Estimated by a model fitted to DFT

formula; method; remark; work of separation [J/m²]
P41212 Ti5Si4(101) on I4/m Ta4N5(001); surrogate r2SCAN+rVV10; -; 2.7
P63/mmc Cr2AlC(0001) on P63/mmc Pt2B(0001); surrogate r2SCAN+rVV10; -; 5.3
rhombohedral LaAlO₃ (10-11) on trigonal HfS₂ (0001); surrogate r2SCAN+rVV10; -; 0.3
P42/mnm RuO2(100) on R-3m Sr3V2O8(01-12); surrogate r2SCAN+rVV10; this method failed a lab check: work of separation; 1.3
hexagonal MoS₂ (0001) on rhombohedral ZnGeO₃ (0001); surrogate r2SCAN+rVV10; -; 0.5
trigonal Mg₄Ta₂O₉ (0001) on trigonal Se (10-10); surrogate r2SCAN+rVV10; -; 0.6
tetragonal CaGeN₂ (100) on tetragonal BaWO₄ (101); surrogate r2SCAN+rVV10; -; 0.9
cubic ScS (100) on cubic MgO (100); surrogate r2SCAN+rVV10; this method failed a lab check: work of separation; 0.4